Machine-learning estimates, not calculations

Crystal	Case	Theory	Result
4H-SiC	Pt in place of one C atom beside B at a C site	ML-estimated HSE06	association energy for B_C(-1) + Pt_C(+1) → B_C–Pt_C(0) 0.92 eV
wurtzite AlN	chlorine at a nitrogen site paired with an yttrium atom occupying an aluminum site	estimated HSE06	equilibrium binding energy at mid-gap 0.25 eV